# A fitted model's guesses (not calculations)

* amorphous Si51Ni49 oxynitride with 50% N: ML-r2SCAN+rVV10 (remark: a learned potential made the glass) formation energy -1.52 eV/atom
* amorphous As73Nb27 at 2.515 g/cm³: ML-r2SCAN+rVV10 (remark: a learned potential made the glass) formation energy -0.20 eV/atom
* amorphous Ti62Lu38 oxide: ML-r2SCAN+rVV10 (remark: a learned potential made the glass) formation energy -3.52 eV/atom
* amorphous Sb17In7Se76: ML-r2SCAN+rVV10 (remark: a learned potential made the glass) formation energy -0.12 eV/atom
* amorphous Sn69Zr31 oxide: ML-r2SCAN+rVV10 (remark: a learned potential made the glass) formation energy -2.32 eV/atom
* amorphous Ta2O5-HfO2-Bi2O3 (40.6 mol% Ta2O5 and 15.6 mol% Bi2O3, balance HfO2): ML-r2SCAN+rVV10 (remark: a learned potential made the glass) formation energy -2.97 eV/atom
* amorphous Si62Sr23Y13Co2 oxide: ML-r2SCAN+rVV10 (remark: a learned potential made the glass) formation energy -3.20 eV/atom
* amorphous Y2O3-BaO (45 mol% BaO, balance Y2O3): ML-r2SCAN+rVV10 (remark: a learned potential made the glass) formation energy -3.55 eV/atom
* amorphous Sb0.7P0.3: ML-r2SCAN+rVV10 (remark: a learned potential made the glass) formation energy 0.16 eV/atom
* amorphous Zr89S6As5 oxide: ML-r2SCAN+rVV10 (remark: a learned potential made the glass) formation energy -3.47 eV/atom
* amorphous S65Te28Ge7: ML-r2SCAN+rVV10 (remark: a learned potential made the glass) formation energy 0.05 eV/atom
* amorphous Si85C8N7 at 2.320 g/cm³: ML-r2SCAN+rVV10 (remark: a learned potential made the glass) formation energy 0.17 eV/atom
* amorphous Sb64Te24As12: ML-r2SCAN+rVV10 (remark: a learned potential made the glass) formation energy 0.09 eV/atom
* amorphous Ta2O5-GeO2-SiO2 (35.3 mol% GeO2 and 17.6 mol% SiO2, balance Ta2O5): ML-r2SCAN+rVV10 (remark: a learned potential made the glass) formation energy -2.73 eV/atom
* amorphous Pb73Zr27 oxide: ML-r2SCAN+rVV10 (remark: a learned potential made the glass) formation energy -2.04 eV/atom
* amorphous Al0.88B0.07Sr0.05O1.02N0.3: ML-r2SCAN+rVV10 (remark: a learned potential made the glass) formation energy -2.71 eV/atom